Estimates, from a fitted model

Columns: ML-estimated enthalpy of formation [eV/atom]; ML-estimated thermal conductivity [W/(m K)]
BeH, 0.04 57
Cu$_6$Mn$_3$Na$_3$O$_{28}$V$_4$, -1.63 2.03
Ga$_{0.8873}$B$_{0.0467}$Fe$_{0.156}$Cu$_{0.91}$, -0.13 23.6
Al$_4$Cu$_6$S$_9$, -0.88 1.75
Li$_2$Zr, 0.05 25.2
I$_6$InRb$_3$, -1.28 0.390
F5Fe2 (C2/c), -2.49 3.66
BaCr2Se4, -1.17 1.47